These notes report only estimates from a machine-learned model of what the named methods would give, not calculations or measurements. Some random noise has been added.

Turning to substitutional C in the interfacial region of LaCu<sub>2</sub> (relaxed from COD 1524225)/SiGe(100) (remark: an idealized interface), the surrogate r2SCAN segregation energy (best interface site versus semiconductor bulk, negative values favour pile-up) amounts to about -1.5 eV.
System: one Te atom in place of a host Si atom located at the Si(111)/Sr boundary (remark: an idealized interface); functional: surrogate r2SCAN; segregation energy per atom (most stable interface position minus a position inside the semiconductor): -2.15 eV.
In the surrogate r2SCAN description of P substituting for Si sitting between the ZrB<sub>12</sub> film and the Si(110) surface (remark: an idealized interface), the segregation energy (final minus initial energy as the dopant leaves the semiconductor interior for the best interface site) is -0.7 eV.
Result for an interface between WC (WC type) and Si(111) containing S at an interstitial site (remark: an idealized interface), surrogate r2SCAN level, interfacial segregation energy (energy at the preferred interface site, taking the semiconductor interior as zero): about -1.9 eV.
For substitutional C on the Si site at the buried interface of TiAl<sub>2</sub>-covered Si(100) (remark: an idealized interface), the segregation energy (minimum dopant energy over interface sites minus its energy within the semiconductor) at the surrogate r2SCAN level of theory is about -0.7 eV.
For the Cr/SiGe(110) heterointerface hosting interstitial F (remark: an idealized interface), the surrogate r2SCAN segregation energy (negative when the best interface site is more stable than a site inside the semiconductor) is about -1.12 eV.
For the Hf_i defect at the interface between Ta<sub>2</sub>Co (relaxed from COD 1524529) and Si(100) (remark: an idealized interface), we find the surrogate r2SCAN dopant segregation energy (best interface site relative to the semiconductor interior, negative if the interface is preferred) to be about -2.6 eV.
For reference, the surrogate r2SCAN dopant segregation energy for an interface between TaGe<sub>2</sub> (CrSi2 type) and Si(100) containing In occupying one Si site (remark: an idealized interface) is about -1.0 eV.
In this work, the interfacial dopant segregation energy for one C atom in an interstitial position at the interface of NiGe on Si(111) (remark: an idealized interface) at the surrogate r2SCAN level is -1.10 eV.
Within surrogate r2SCAN, the segregation energy per atom (most stable interface position minus a position inside the semiconductor) for an interstitial Hf atom at the junction of RhSi and Ge(100) (remark: an idealized interface) comes to -3.0 eV.
At the surrogate r2SCAN level, the segregation energy per dopant atom for the Ta interstitial at the interface of Y<sub>0.6</sub>B<sub>0.4</sub>O<sub>1.5</sub> on Si(100) (remark: an idealized interface; a learned potential made the glass) is 0.1 eV.
Property: dopant segregation energy; system: a substitutional P atom at the junction of Ni and Si(100) (remark: an idealized interface); surrogate r2SCAN value: -0.8 eV.
